Machine-learning estimates for possibly hypothetical materials.

rhombohedral Bi2 Ca4 O9 [#167] / ML-HSE06 / ion-clamped dielectric constant 3.7
FrK2F3 [P-3m1] / ML-HSE06 / ion-clamped dielectric constant 2.1
hexagonal Ba1 Ga3 O5 [#173] / ML-r2SCANh / ion-clamped dielectric constant 3.4
monoclinic C4H6FO6Tb [#12] / ML-r2SCAN / ε∞ (r2SCAN) 2.6
triclinic C2H4Br2Pt [#2] / ML-HSE06 / ion-clamped dielectric constant 3.5
monoclinic Ho8 Na7 O16 Tl1 [#5] / ML-r2SCAN / ε∞ (r2SCAN) 3.8
monoclinic CrNbO4 (chromium niobate) [#13] / ML-HSE06, on the structure from r2SCAN+U / ion-clamped dielectric constant 5.4
monoclinic Bi4 Ca1 O15 Sc2 V2 [#14] / ML-HSE06 / ion-clamped dielectric constant 4.8
ScSiTe3 [R-3m] / ML-r2SCAN / ε∞ (r2SCAN) 10
orthorhombic RbCaCl3 (rubidium calcium chloride) [#62] / ML-r2SCAN and r2SCAN+rVV10 / ion-clamped dielectric constant 2.6
triclinic Ca6 P8 Sn3 Zn3 [#1] / ML-r2SCAN / ε∞ (r2SCAN) 11
SmGaS3 [Cmce] / ML-r2SCAN / ε∞ (r2SCAN) 6.6